Surrogate-model predictions

[ML-predicted HSE06] monoclinic ZrO2, Hf on Zr's site next to P on O's site: binding energy associated with Hf_Zr(0) + P_O(+2) → Hf_Zr–P_O(+2) = 0.06 eV
[ML-HSE06] α-Al2O3 (R-3c), Li on Al's site next to Sn on Al's site: binding energy (attraction positive) for Li_Al(+1) + Sn_Al(+1) → Li_Al–Sn_Al(+2) = 0.02 eV
[ML-HSE] h-BN (P63/mmc), P on N's site next to interstitial vanadium (V, which isn't a vacancy): Eb for P_N[0] + vanadium_i[0] -> (P_N–vanadium_i)[0] (energy released on pairing) = 1.8 eV
[ML-estimated HSE06] hafnon, HfSiO4, Cu_i-N_i complex: Fermi-level-dependent binding energy at the conduction band's bottom = 0.07 eV
[ML-estimated HSE06] zinc-blende ZnS (F-43m), vacancy left by a missing S atom immediately neighbouring the Mg_Zn substitutional defect: binding energy (positive if they attract) (Mg_Zn(0) + v_S(+2) → Mg_Zn–v_S(+2)) = 0.07 eV
[ML-HSE06] rutile GeO2, Sr substituting for Ge in the first coordination shell of the F interstitial: association energy for Sr_Ge(-1) + F_i(-1) → Sr_Ge–F_i(-2) = 0.92 eV
[estimated HSE06] ZrSiO4 (I41/amd), indium replacing a zirconium atom paired with phosphorus in place of one zirconium atom: binding energy in the neutral charge state = 4.95 eV
[ML-estimated HSE06] MgO (Fm-3m), Be on Mg's site next to C on O's site: energy released by the reaction Be_Mg(0) + C_O(-1) → Be_Mg–C_O(-1) = 0.99 eV
[ML-predicted HSE06] zinc-blende GaAs (F-43m), nearest-neighbour pair of Sn on the Ga sublattice and one P atom in place of a host Ga atom: energy released by the reaction P_Ga(0) + Sn_Ga(+1) → P_Ga–Sn_Ga(+1) = 0.21 eV
[ML-estimated HSE06] SiGe, ordered as zinc blende (the real alloy is random), one Ga atom in place of a host Si atom and a single Ag atom replacing Ge side by side: complex binding energy, Ag_Ge(0) + Ga_Si(-1) → Ag_Ge–Ga_Si(-1) = 0.33 eV
[estimated HSE06] wurtzite GaN, Sn substituting for Ga next to an extra, interstitial Cr atom: E_B (neutral) = 0.16 eV
[ML-predicted HSE06] β-Ga2O3, Nb substituting for Ga paired with an extra, interstitial Li atom: complex binding energy, Nb_Ga(+1) + Li_i(+1) → Nb_Ga–Li_i(+2) = -0.35 eV
[estimated HSE06] zinc-blende ZnSe (F-43m), single Hf atom replacing Zn next to a vacant Se site: energy released by the reaction Hf_Zn(+2) + v_Se(0) → Hf_Zn–v_Se(+2) = 0.57 eV
[surrogate HSE06] monoclinic HfO2 (P21/c), first-neighbour pair formed by interstitial O and the Co_i defect: defect-pair binding energy for Co_i(+1) + O_i(-2) → Co_i–O_i(-1) = 0.86 eV
[estimated HSE06] β-Si3N4, C on the N site next to Mg at a Si site: binding energy in the neutral charge state = 1.87 eV
[ML-HSE06] orthorhombic Si2N2O, Ta on the Si sublattice adjacent to the H interstitial: binding energy (positive if they attract) (Ta_Si(+1) + H_i(+1) → Ta_Si–H_i(+2)) = -0.48 eV